# Predictions of a model fitted to DFT

[an ML model of the study of adsorption in HSE06 (starting from r2SCAN's structures)] CdS (F-43m, cubic), (210) slab: adsorption energy of S by HSE06 = 0.8 eV
[ML-RPBE] CuCdNbO4 (Cmcm, orthorhombic), (010) slab: adsorption energy of H by RPBE = 0.6 eV
[ML-r²SCAN] HfPd6Au (P4/mmm), (110) surface: adsorption energy of O by r2SCAN = 0.2 eV
[ML-r²SCAN] Pd2RhTe6 (P-31m), (21-30) surface: adsorption energy of S by r2SCAN = 0.2 eV
[ML-r²SCAN] HoCuPt15 (Fm-3m, cubic), (110) slab: adsorption energy of H by r2SCAN = -0.8 eV
[ML-RPBE] Ba2Mo15O32 (R-3), (0001) surface: adsorption energy of H by RPBE = -0.5 eV
[an ML model of the study of adsorption in HSE06+D4 (starting from r2SCAN's structures)] Hf3Sn2B3 (Imma, orthorhombic), (100) slab: adsorption energy of H by HSE06+D4 = -0.8 eV
[ML-r²SCAN] Eu3MnO6 (R-3, rhombohedral), (011) slab: adsorption energy of H2O by r2SCAN = -1.0 eV
[an ML model of the study of adsorption in HSE06+D4 (starting from r2SCAN's structures)] K8NpPa7O24 (P-1, triclinic), (011) slab: adsorption energy of NH3 by HSE06+D4 = -1.0 eV
[ML-BEEF-vdW, on RPBE's structures] Ti3Ru3GeAs2 (P-62m, hexagonal), (11-21) slab: adsorption energy of O by BEEF-vdW = -1.9 eV
[ML-r²SCAN] HfTiNb6 (Cmmm), (100) surface: adsorption energy of N by r2SCAN = -3.1 eV
[ML-RPBE] Zn5OF8 (Immm, orthorhombic), (001) slab: adsorption energy of H by RPBE = 0.7 eV
[ML-RPBE] Ca2La3Ge5Pt2 (I-4), (100) surface: adsorption energy of H by RPBE = -0.3 eV
[ML-RPBE] AgV3S6 (P-31m, trigonal), (0001) slab: adsorption energy of OH by RPBE = 1.2 eV
[ML-RPBE] Pt4Si (P-421c, tetragonal), (100) slab: adsorption energy of H by RPBE = -0.4 eV
[an ML model of the study of adsorption in HSE06+D4 (starting from r2SCAN's structures)] Ca5Ir19P12 (P-62m, hexagonal), (10-11) slab: adsorption energy of OH by HSE06+D4 = -1.1 eV
[an ML model of the study of adsorption in HSE06+D4 (starting from r2SCAN+rVV10's structures)] Zn2SnSiN4 (Pc, monoclinic), (010) slab: adsorption energy of CO by HSE06+D4 = -1.1 eV
[an ML model of the study of adsorption in HSE06 (starting from r2SCAN's structures)] Y4HfAs5 (I4/m, tetragonal), (121) slab: adsorption energy of CO by HSE06 = -0.7 eV
[an ML model of the study of adsorption in HSE06+D4 (starting from r2SCAN's structures)] K2Nb6P3S6 (Pmc21, orthorhombic), (010) slab: adsorption energy of S by HSE06+D4 = 0.2 eV
[an ML model of the study of adsorption in HSE06 (starting from r2SCAN+rVV10's structures)] Ga2Se5 (C2/c, monoclinic), (001) slab: adsorption energy of CO by HSE06 = 0.0 eV
[an ML model of the study of adsorption in HSE06 (starting from r2SCAN+rVV10's structures)] In2AlSb3 (Pmn21, orthorhombic), (010) slab: adsorption energy of S by HSE06 = 0.2 eV
[ML-r²SCAN] La3Ti12In12As4Pt5 (P-3m1, trigonal), (0001) slab: adsorption energy of H by r2SCAN = -0.4 eV
[ML-RPBE] Y3Zn2C (Cmmm), (010) surface: adsorption energy of HCOO by RPBE = -3.2 eV
[ML-r²SCAN] NbVAg4O6 (P3m1, trigonal), (0001) slab: adsorption energy of H by r2SCAN = -0.3 eV